# Properties predicted by machine learning for real and hypothetical materials (not first-principles results)

* film of ZrNi2Ga on GaN(10-10): ML-r2SCAN with HSE06 band edges (remark: this method failed a lab check) electron barrier 0.87 eV